Estimates, from a fitted model

# ML-estimated energy of formation [eV/atom]
NpZn5, -0.24
thorium titanium oxide ThTiO4, -3.74
Hf2ThO6, -3.97
Np-Cd compound NpCd3, -0.16
thorium bismuth selenide ThBi2Se5, -0.90
Cl6KPuRb2, -2.34
Th5In3, -0.38
thorium zirconium oxide Th0.96Zr0.04O2, -4.20
CaPuO3, -3.47
protactinium arsenide Pa3As4, -1.15
UAl2Sb4, -0.43
Ga2UH2O7, -2.23
plutonium ruthenium oxide PuRuO4, -2.31
Th3Li2S3I2O9, -2.57
orthorhombic barium plutonium sulfide BaPuS3 (Pnma, No. 62), -2.15
protactinium antimonide PaSb, -0.75
Y2.99Th0.01Fe5O12, -2.59
uranium gadolinium arsenide UGdAs3, -1.14
magnesium protactinium fluoride Mg2Pa3F19, -3.93
cesium uranium telluride Cs2UTe4, -1.09
BPo, 0.17
Mn-Np compound Mn4Np, -0.14
ZnThEuSiC, -0.57
Er-U-Mn compound ErUMn11, -0.10
F5Pa, -3.88
Pu2Mg2Si3, -0.54
Pm-3m PuAl3, -0.39
rubidium uranium telluride Rb2UTe4, -1.05
U-Al compound U3Al, -0.15
protactinium germanide PaGe2, -0.52
uranium thallium oxide U3Tl2O12, -2.56
Rb4UO5, -2.47